Rough figures, taken from calculations and perturbed at random

{"formula": "baddeleyite-type HfO₂", "case": "Al_Hf-Sr_Hf associate", "xc": "approximate HSE", "remark": "the host may rearrange around Al_Hf–Sr_Hf(0); the host may rearrange around Al_Hf–Sr_Hf(-1)", "acceptor level (0/1-) below Ec [eV]": 5.46}